Estimates, from a fitted model

compound | ML-estimated band gap [eV]
AgKCl2 = 4.27
Ba3Sn0.21Bi2.79Se8 = 0.88
CuBiBaTe3 = 0.59
Ba2Cu0.98Ni0.02IO2 = 2.90
BaCrSeF = 1.49
Cs2SnAs2S6 = 2.05
CuW0.71Mo0.29O4 = 2.20
SnH5CI1.4Br1.6N2 = 1.93
La2SrSi3O10 (No. 21) = 6.77
Pb4Cs4Al2S13 = 1.92
Gd3TeO6Br3 (No. 176) = 3.65
RbPrS1.9Te0.1 = 3.20
Li2P (Pnma) = 1.72
SrGdCuTe0.03Se2.97 = 1.98
Sb3FeO9 = 2.62
GdSr2SeO6 (No. 14) = 3.74